# Output of a DFT surrogate for known or invented materials

With ML-r²SCAN+rVV10 with HSE06 band edges, we obtain for aluminum antimonide (111)B/RbSmO2(10-14) (remark: 4f levels left out) a band offset CBM(film) − CBM(substrate) of -0.44 eV.

Calculations on Sr2SnS4(010)/trigonal silica(01-11), fit 2 with ML-r²SCAN+rVV10 with HSE06 band edges yield a band offset CBM(film) − CBM(substrate) of -1.60 eV.

Calculations on I4/mmm Bi2O2Te(103) on Pnma BaI2(001) with ML-r²SCAN+rVV10 with HSE06 band edges yield a band offset CBM(film) − CBM(substrate) of -2.55 eV.

Calculations on AlGaN2(100) [wurtzite (11-20)]/Sr3GeO(010), fit 3 with ML-r²SCAN+rVV10 with HSE06 band edges yield a band offset CBM(film) − CBM(substrate) of 0.84 eV.

Calculations on bismuth indate (110)/hexagonal gallium nitride (11-20) with ML-r²SCAN+rVV10 with HSE06 band edges yield a band offset CBM(film) − CBM(substrate) of 0.18 eV.

With ML-r²SCAN+rVV10 with HSE06 band edges, we obtain for copper(I) bromide (110)/strontium cyanamide (01-12) a band offset CBM(film) − CBM(substrate) of -1.11 eV.

With ML-r²SCAN+rVV10 with HSE06 band edges, we obtain for P63mc BeO(11-20) on Pna21 LiB3O5(100) a band offset CBM(film) − CBM(substrate) of 1.80 eV.

Calculations on thallium antimony telluride (0001)/boron suboxide (0001) with ML-r²SCAN+rVV10 with HSE06 band edges yield a band offset CBM(film) − CBM(substrate) of -0.31 eV.

With ML-r²SCAN+rVV10 with HSE06 band edges, we obtain for rubidium auride oxide (110)/strontium carbonate (101) a band offset CBM(film) − CBM(substrate) of -1.98 eV.

Calculations on hexagonal boron nitride (0001)/indium nitride (11-20) with ML-r²SCAN+rVV10 with HSE06 band edges yield a band offset CBM(film) − CBM(substrate) of 4.24 eV.

With ML-r²SCAN+rVV10 with HSE06 band edges, we obtain for tetragonal hafnium oxide (001)/Bi2TeO6(010) a band offset CBM(film) − CBM(substrate) of 2.84 eV.

With ML-r²SCAN+rVV10 with HSE06 band edges, we obtain for tungsten trioxide (001)/platinum diphosphide (100) a band offset CBM(film) − CBM(substrate) of -2.03 eV.